Machine-learning estimates, not calculations

{"compound": "ferroelectric orthorhombic hafnium oxide", "system": "W_Hf–V_Hf", "method": "ML-estimated HSE06", "complex binding energy (> 0 is attractive) for (W_Hf-V_Hf)′′′ from W_Hf^• + V_Hf′′′′ [eV]": 1.13}